Values estimated by a neural network for real and hypothetical materials (not first-principles results)

With ML-r²SCAN+rVV10, we obtain for glassy SiPON (15.9 at.% Si, 15.9 at.% P, 61.4 at.% O and 6.8 at.% N) (remark: a learned potential made the glass) a dens. of 2.5 g cm⁻³.